# A fitted model's guesses for possibly hypothetical materials (not simulated directly)

formula  theory  remark  Young modulus [GPa]
zinc zirconium oxide glass (Zn0.73Zr0.27O1.27)  ML-r2SCAN+rVV10  a learned potential made the glass  102